Task: estimate the ML-DFT (r2SCAN) result for ErScTi2Ge2 in P4/nmm.
Answer: heat of formation -0.79 eV per atom

Q: What does ML-DFT (r2SCAN) give for (SiO2)0.88(MgO)0.12 glass (remark: a learned potential made the glass)?
A: The DC dielectric constant is 4.40.

Q: What does ML-DFT (r2SCAN) give for a neutral Cu vacancy in Cu2CdNiSe3Te in Cm (Cu-rich)?
A: The E_form is 0.86 eV.

Task: estimate the ML-HSE06 on a learned potential's paths result for O migration by the vacancy mechanism in C20H10O2 in C2/c (charge: -2, path: the easiest).
Answer: migration energy ΔEm 1.31 eV

Q: What does ML-r2SCAN+rVV10 give for bcc W(111) covered by cubic HoTl(111) (remark: this method failed a lab check)?
A: The interface separation energy is 3.66 J m⁻².

Task: estimate the ML-DFT (r2SCAN) result for YLa(PO4)2 in I-4m2 (at 300 kelvin).
Answer: monoisotopic lattice thermal conductivity 8.9 W m-1 K-1

Q: What does ML-hybrid DFT (HSE06) give for H_i in Mg3WO6 in R-3 (remark: further charges may be stable)?
A: The (0/-1) CTL above the VBM is 4.47 eV.

Q: What does ML-hybrid DFT (HSE06) give for K2NaZnF6 in Fm-3m?
A: The estimated energy gap is 0.00 eV.

Q: What does ML-DFT-PBEsol give for Eu3MnW2N6 in R3?
A: The room-temperature resistivity is 94 μΩ·cm.

Task: estimate the ML-hybrid DFT (HSE06) result for SrIr2(SO4)2 in Pmna.
Answer: estimated energy gap 3.37 eV

Task: estimate the ML-DFT (r2SCAN) result for YTi2Zn3 in P6/mmm.
Answer: bulk elastic modulus 94 GPa

Q: What does ML-DFT (r2SCAN) give for AlS3(20-1) in P21/m?
A: The adsorption energy E_ads of H at the r2SCAN level is 0.76 eV.